# Surrogate-model predictions for possibly hypothetical materials (not first-principles results)

At the ML-DFT (PBEsol) level, Sr3Ta7Nb3In9Si (Pmmm) shows a formation enthalpy of -0.17 eV/atom.
At the ML-HSE06 hybrid DFT level, La2MgC4 (P4/mbm) shows an estimated VBM–CBM gap of 0.00 eV.